Formula & Space group & Functional & Remark & Predicted band-gap energy [eV] \\
\hline
Ti$_{4}$MnGa$_{3}$ & P4/mmm, No. 123 & ML-DFT (LDA) & - & 0.00 \\
Tm$_{2}$Sc$_{9}$Ga$_{15}$Ir$_{4}$ & C222$_{1}$, No. 20 & ML-DFT-r2SCAN & 4f levels left out & 0.00 \\
MgCo$_{7}$O$_{8}$ & P2$_{1}$/c, No. 14 & ML-r2SCAN+U & - & 2.38 \\
Sr$_{2}$CaIn$_{2}$Co$_{2}$Ge$_{2}$B$_{3}$ & P4/mmm, No. 123 & ML-DFT-r2SCAN & - & 0.00 \\
RbZr3Te6 & P-3m1 & ML-rev-vdW-DF2 & - & 0.00 \\
CaZn$_{11}$ & I4$_{1}$/amd, No. 141 & ML-DFT-PBEsol & - & 0.00 \\
ErZn$_{12}$ & I4/mmm, No. 139 & ML-DFT-r2SCAN & 4f levels left out & 0.00 \\
In$_{2}$IrZn$_{16}$ & R3m, No. 160 & ML-DFT-r2SCAN & - & 0.00 \\